Surrogate-model predictions

1. WN(10-12) (P-6m2)/Tb2O2Te(103) (I4/mmm): surrogate r2SCAN+rVV10 (remark: this method failed a lab check: work of separation) work per unit area to separate the interface into two free surfaces 2.12 J m⁻²
2. MoO2(10-1) (P21/c)/ScNi2(111) (Fd-3m): surrogate r2SCAN+rVV10 work per unit area to separate the interface into two free surfaces 3.12 J m⁻²
3. K3As(10-10) (P63/mmc)/K3Sb(0001) (P63/mmc): surrogate r2SCAN+rVV10 work per unit area to separate the interface into two free surfaces 0.46 J m⁻²
4. Ag(001) on Nb2O5(110) (B-type pentoxide structure): surrogate r2SCAN+rVV10 (remark: this method failed a lab check: a work of adhesion's change between two substrates) reversible work per unit area to separate the interface into two free surfaces 0.78 J m⁻²
5. Ir(111) (Fm-3m)/SrZnF4(112) (I41/a): surrogate r2SCAN+rVV10 (remark: this method failed a lab check: work of separation) work per unit area to separate the interface into two free surfaces 0.8 J m⁻²
6. Pm-3m CoGa(110) on Pm-3n W(110): surrogate r2SCAN+rVV10 work per unit area to separate the interface into two free surfaces 4.5 J m⁻²
7. CoSb3(110) (Im-3)/PbSe(110) (Fm-3m): surrogate r2SCAN+rVV10 work per unit area to separate the interface into two free surfaces 0.97 J m⁻²
8. Bi2Ru2O7(100) (Fd-3m)/RbAlF4(111) (P4/mbm): surrogate r2SCAN+rVV10 (remark: this method failed a lab check: work of separation) work per unit area to separate the interface into two free surfaces 0.55 J m⁻²
9. Au(001)/lithium niobate-structured LiTaO3(11−20) stack: surrogate r2SCAN+rVV10 (remark: this method failed a lab check: a work of adhesion's change between two substrates) reversible work per unit area to separate the interface into two free surfaces 0.72 J m⁻²
10. Zn(0001) on Nb-ended NbB2(0001) (aluminium diboride structure): surrogate r2SCAN+rVV10 (remark: this method has passed no lab check, and failed one on pairs that react) reversible work per unit area to separate the interface into two free surfaces 3.43 J m⁻²
11. NiO(100) (Fm-3m)/MgSe2(100) (Pa-3): surrogate r2SCAN+rVV10 work per unit area to separate the interface into two free surfaces 0.65 J m⁻²